Estimates, from a fitted model

Columns: ML-estimated band gap [electron-volts]; ML-estimated Hill shear modulus [GPa]; ML-estimated thermal conductivity [W/(cm K)]; ML-estimated Vickers hardness H_V [GPa]; ML-estimated highest phonon frequency [cm-1]
GaAs0.99N0.01 is 1.31, 46.8, 0.222, 6.8, 320
SrLi2SnSe4 is 2.25, 17.4, 0.0142, 1.81, 340
BiSbGdO4Br is 2.14, 36.0, 0.0143, 3.11, 550
Tb2WO6 is 3.68, 70, 0.0267, 7.5, 850
TbTeCl is 1.76, 22.6, 0.0143, 2.05, 220
Ga1.3Cu0.7Se2.8 is 1.39, 25.1, 0.0305, 2.84, 250
Pb2Mn4O9H2 is 1.63, 47.7, 0.0201, 5.7, 1600
K2HgTe2 is 1.90, 7.8, 0.0066, 0.65, 170
FeN2C2O0.1S1.9 is 3.19, 13.1, 0.0370, 2.52, 2100
Zr3CuO8 is 2.31, 73, 0.0386, 11.5, 750
BeAg2SnO4 is 2.08, 29.9, 0.0244, 5.5, 820
BaSeS2 is 2.17, 21.4, 0.0134, 1.86, 400
RbSmSiS4 (P212121, No. 19) is 3.49, 15.1, 0.0098, 2.37, 550
PbS0.15Se1.85 is 0.65, 19.1, 0.0067, 1.04, 310
Sm0.8La0.2N is 1.27, 84, 0.0275, 11.5, 500
Mg0.8Fe0.2Te2 is 0.71, 23.1, 0.0093, 1.75, 250